Estimated by a model fitted to DFT

* HfO2 [P21/c], In(i), q = +3, monoclinic: ML-r2SCAN migration barrier 2.51 eV